A fitted model's guesses for possibly hypothetical materials (not calculations)

Q: What does ML-r2SCAN+rVV10 give for Ca2Ge2Bi (space group P4/mbm)?
A: The formation energy is -0.6 eV/atom.

Q: What does ML-DFT-r2SCAN give for Cs3Cd3Ga2As3O15 (space group P1, triclinic)?
A: The formation energy is -1.7 eV/atom.